# Surrogate-model predictions (not first-principles results)

When K4As2O5 [Cm] is calculated with ML-r²SCAN (remark: without LO-TO splitting), the top zone-centre optical mode is 781 cm⁻¹.
We ran ML-r²SCAN on SrCo2Ni2Ag2Mo2O12 [No. 13] (remark: without LO-TO splitting) and found that its top zone-centre optical mode is 807 cm⁻¹.
We ran ML-r2SCAN+rVV10 on Nb2SnSe2Te4 [No. 12] (remark: without LO-TO splitting) and found that its top zone-centre optical mode is 258 cm⁻¹.
We ran ML-HSEsol on ordered ZnSe0.25S0.75 [No. 31] (remark: without LO-TO splitting) and found that its top zone-centre optical mode is 333 cm⁻¹.
When Hf6In2As5N5 [Amm2] is calculated with ML-r2SCANh (remark: without LO-TO splitting), the top zone-centre optical mode is 705 cm⁻¹.
When copper cobalt gallium oxide (CuCoGaO4) [No. 74] is calculated with ML-r2SCAN+U (remark: without LO-TO splitting), the top zone-centre optical mode is 671 cm⁻¹.
We ran ML-r2SCANh on RaGe6Te13 [No. 2] (remark: without LO-TO splitting) and found that its top zone-centre optical mode is 252 cm⁻¹.
When Nd6In3Cu9Sb8P12 [No. 22] is calculated with ML-r²SCAN (remark: without LO-TO splitting), the top zone-centre optical mode is 355 cm⁻¹.
We ran ML-r²SCAN on strontium lead sulfide (Sr2PbS4) [No. 55] (remark: without LO-TO splitting) and found that its top zone-centre optical mode is 285 cm⁻¹.
We ran ML-r2SCAN+rVV10 on radium scandium sulfide (RaSc2S4) [No. 122] (remark: without LO-TO splitting) and found that its top zone-centre optical mode is 358 cm⁻¹.
We ran ML-r²SCAN on TlCuPS3 [No. 14] (remark: without LO-TO splitting) and found that its top zone-centre optical mode is 586 cm⁻¹.
We ran ML-r²SCAN on CaLa2As2O7 [No. 155] (remark: without LO-TO splitting) and found that its top zone-centre optical mode is 786 cm⁻¹.
We ran ML-r²SCAN on YSc3Ga4 [P4/mmm] (remark: without LO-TO splitting) and found that its top zone-centre optical mode is 240 cm⁻¹.
When hafnium zirconium rhodium oxide (Hf6Zr18RhO47) [No. 12] is calculated with ML-r²SCAN (remark: without LO-TO splitting), the top zone-centre optical mode is 774 cm⁻¹.
We ran ML-PBEsol+U on KPbBP2O8 [Cc] (remark: without LO-TO splitting) and found that its top zone-centre optical mode is 1260 cm⁻¹.
We ran ML-r²SCAN on Rb2W3O9(SeO3) [No. 159] (remark: without LO-TO splitting) and found that its top zone-centre optical mode is 1001 cm⁻¹.
When barium calcium manganese oxide (BaCaMn2O5) [No. 123] is calculated with ML-r2SCAN+U (remark: without LO-TO splitting), the top zone-centre optical mode is 608 cm⁻¹.
When mercury tin fluoride (HgSnF6) [No. 148] is calculated with ML-r²SCAN (remark: without LO-TO splitting), the top zone-centre optical mode is 581 cm⁻¹.
We ran ML-r²SCAN on Mg3ZnGa8O16 [P-4m2] (remark: without LO-TO splitting) and found that its top zone-centre optical mode is 712 cm⁻¹.
When C16H10ClNO2 [P-1] is calculated with ML-r2SCAN+rVV10 (remark: without LO-TO splitting), the top zone-centre optical mode is 3087 cm⁻¹.
When sodium calcium yttrium oxide (NaCa2YO4) [No. 5] is calculated with ML-r²SCAN (remark: without LO-TO splitting), the top zone-centre optical mode is 508 cm⁻¹.
We ran ML-r²SCAN on RaAsF5 [No. 57] (remark: without LO-TO splitting) and found that its top zone-centre optical mode is 590 cm⁻¹.
We ran ML-r2SCAN+rVV10 on CdZn4Te4S [No. 44] (remark: without LO-TO splitting) and found that its top zone-centre optical mode is 301 cm⁻¹.
When Na2GeMoO6 [No. 163] is calculated with ML-r²SCAN (remark: without LO-TO splitting), the top zone-centre optical mode is 800 cm⁻¹.